Approximate values from a learned model for known or invented materials (not first-principles results)

With ML-DFT-r2SCAN, we obtain for an amorphous SiO2/HfO2 stack with an oxide layer whose cations are 50% bismuth and 50% germanium (remark: a learned potential made the glass; this method failed a lab check; the HfO2 is largely crystalline) a shift in threshold voltage of -0.489 V.
Calculations on amorphous SiO2/HfO2 with a dipole layer of Tl oxide (10.9×10¹⁴ cations/cm²) with ML-DFT-r2SCAN (remark: a learned potential made the glass; this method failed a lab check; the HfO2 is largely crystalline) yield a shift in threshold voltage of -1.157 V.
Calculations on an amorphous SiO2/HfO2 stack with an oxide layer whose cations are 75% vanadium and 25% cerium with ML-DFT-r2SCAN (remark: a learned potential made the glass; this method failed a lab check; the HfO2 is largely crystalline) yield a shift in threshold voltage of -0.356 V.
With ML-DFT-r2SCAN, we obtain for an amorphous SiO2/HfO2 stack with an oxide layer whose cations are 75% niobium and 25% gadolinium (remark: a learned potential made the glass; this method failed a lab check; the HfO2 is largely crystalline) a shift in threshold voltage of -0.186 V.
With ML-DFT-r2SCAN, we obtain for amorphous SiO2/HfO2 with a dipole layer of Gd oxide (10.9×10¹⁴ cations/cm²) (remark: a learned potential made the glass; this method failed a lab check; the HfO2 is largely crystalline) a shift in threshold voltage of -0.446 V.
Calculations on an amorphous SiO2/HfO2 stack with an oxide layer whose cations are 75% magnesium and 25% technetium with ML-DFT-r2SCAN (remark: a learned potential made the glass; this method failed a lab check; the HfO2 is largely crystalline) yield a shift in threshold voltage of -0.326 V.
With ML-DFT-r2SCAN, we obtain for amorphous SiO2/HfO2 with an oxide layer of 75% Ti and 25% La (remark: a learned potential made the glass; this method failed a lab check; the HfO2 is largely crystalline) a shift in threshold voltage of -0.219 V.
With ML-DFT-r2SCAN, we obtain for an amorphous SiO2/HfO2 stack with an oxide layer whose cations are 50% cerium and 50% indium (remark: a learned potential made the glass; this method failed a lab check; the HfO2 is largely crystalline) a shift in threshold voltage of -0.341 V.
Calculations on amorphous SiO2/HfO2 with an oxide layer of 75% Ce and 25% Cs with ML-DFT-r2SCAN (remark: a learned potential made the glass; this method failed a lab check; the HfO2 is largely crystalline) yield a shift in threshold voltage of -0.714 V.
With ML-DFT-r2SCAN, we obtain for an amorphous SiO2/HfO2 stack with an oxide layer whose cations are 75% gadolinium and 25% dysprosium (remark: a learned potential made the glass; this method failed a lab check; the HfO2 is largely crystalline) a shift in threshold voltage of -0.433 V.
Calculations on an amorphous SiO2/HfO2 stack with an oxide layer whose cations are 75% boron and 25% sodium with ML-DFT-r2SCAN (remark: a learned potential made the glass; this method failed a lab check; the HfO2 is largely crystalline) yield a shift in threshold voltage of -0.791 V.
With ML-DFT-r2SCAN, we obtain for amorphous SiO2/HfO2 with an oxide layer of Pa, at 3.6×10¹⁴ cations/cm² (remark: a learned potential made the glass; this method failed a lab check; the HfO2 is largely crystalline) a shift in threshold voltage of -0.213 V.
Calculations on amorphous SiO2/HfO2 with an oxide layer of 75% La and 25% Sm with ML-DFT-r2SCAN (remark: a learned potential made the glass; this method failed a lab check; the HfO2 is largely crystalline) yield a shift in threshold voltage of -0.613 V.
With ML-DFT-r2SCAN, we obtain for amorphous SiO2/HfO2 with an oxide layer of 75% In and 25% Sn (remark: a learned potential made the glass; this method failed a lab check; the HfO2 is largely crystalline) a shift in threshold voltage of -0.126 V.
With ML-DFT-r2SCAN, we obtain for an amorphous SiO2/HfO2 stack with an oxide layer whose cations are 75% vanadium and 25% europium (remark: a learned potential made the glass; this method failed a lab check; the HfO2 is largely crystalline) a shift in threshold voltage of -0.255 V.
With ML-DFT-r2SCAN, we obtain for an amorphous SiO2/HfO2 stack with an oxide layer whose cations are 75% lutetium and 25% radium (remark: a learned potential made the glass; this method failed a lab check; the HfO2 is largely crystalline) a shift in threshold voltage of -0.492 V.